Values estimated by a neural network.

orthorhombic Pd₃NiO₄ (Pmna, orthorhombic); ML-r2SCAN+U; elastic stiffness constant C33 286 GPa
ThInPd3Pt8Rh (P4/m); ML-r²SCAN; Pugh's ratio B/G 3.5